ML estimates for materials that may not exist (not simulated directly)

| Compound | Space group | Case | Method | Solution energy referenced to the solute's elemental chemical potential [eV] |
|---|---|---|---|---|
| Mo | Im3̄m, no. 229 | isolated Ag solute atom | ML-DFT-r2SCAN | 1.98 |